Surrogate-model predictions for possibly hypothetical materials:

Calculations on YCoAl3 (Pm-3m) with ML-r²SCAN yield a small-sphere absorption in water over the 700–1350 nm range of 5.11 μm²/μm³.
With ML-r²SCAN, we obtain for B6InS4 (Cmcm) a small-sphere absorption in water over the 700–1350 nm range of 8.59 μm²/μm³.